# ML estimates for possibly hypothetical materials (not calculations)

formula  symmetry  method  remark  result
Tl(0001) on TiO2-terminated cubic perovskite-type BaTiO3(001)  -  ML-r²SCAN+rVV10  this method failed a lab check  work of adhesion (capped at twice the metal surface energy) 0.72 J/m²
P42/mnm RuO2(110) on Fm-3m CaS(100)  -  ML-r²SCAN+rVV10  -  interfacial dipole shift 1.06 eV
BIrF6  Fm-3m  ML-r2SCAN  -  linear pressure coefficient of Eg 45 meV/GPa
CePtAl4Ge2  #166  ML-r2SCAN  -  imaginary part of the dielectric constant due to interband transitions at 0.5 eV 26.8